Machine-learned estimates follow: all values approximate what the named method would give, and none is a calculation or measurement. Some random noise has been added.

Question: For interstitial Co trapped by a vacancy whose nearest neighbours include three In in diamond cubic silicon (remark: all defects neutral), what is the interstitial trapping energy in ML-predicted HSE06? Answer: about 1.8 eV.
The ML-predicted r2SCAN value of the work of separation (relaxed, with the impurity staying on whichever surface gives the lower energy) for the Rh(001)/Sc₂O₃(110) (bixbyite type) interface with B at 8.8 atoms per nm² (remark: not checked against measurements) is 1.5 J m⁻².
ML-predicted r2SCAN predicts the interface segregation energy (lowest-energy interface site minus semiconductor bulk site) for one B atom in place of a host Si atom located at the Si(111)/YGa boundary (remark: an idealized interface) to be -0.40 eV.
The bulk-to-interface transfer energy (dopant energy at the best interface site minus that in the semiconductor) that ML-predicted r2SCAN assigns to a substitutional Mg atom at the Si(111) face beneath a layer of HfNi₂Si₂ (remark: an idealized interface) is -2.2 eV.
Here the interface segregation energy (lowest-energy interface site minus semiconductor bulk site) for interstitial B placed at the Er₅Si₃-on-Si(001) interface (remark: an idealized interface) is given by ML-predicted r2SCAN as -4.0 eV.
For the complex formed when interstitial F joins the ZnV cluster in elemental silicon (Si) (remark: all defects neutral), we find the ML-predicted HSE06 stepwise interstitial binding energy to be 2.8 eV.
For Ga on a host lattice site sitting between the a-Al₂O₃ film and the Si₃Ge(001) surface (remark: an idealized interface; a learned potential made the glass), the energy of segregation (dopant at the optimal interface site minus dopant in the semiconductor) at the ML-predicted r2SCAN level of theory is about 0.39 eV.
